ML-r2SCAN+rVV10 predicts that a CuZn (110) coating on Li-terminated LiAlO2 (101) (remark: this method failed a lab check) has a work of separation (WoS) of 0.62 J m⁻². ML-r2SCAN+rVV10 gives Y(0001) on HfGeO4(112) (scheelite structure) (remark: this method failed a lab check) a work of separation (WoS) of 3.45 J m⁻². ML-r2SCAN+rVV10 predicts that Al(111) on NaTaO3(010) (orthorhombic perovskite structure) (remark: this method failed a lab check) has a work of separation (WoS) of 0.65 J m⁻². ML-r2SCAN+rVV10 gives a W (110) coating on Hf-terminated HfB2 (0001) (remark: this method failed a lab check) a work of separation (WoS) of 5.41 J m⁻².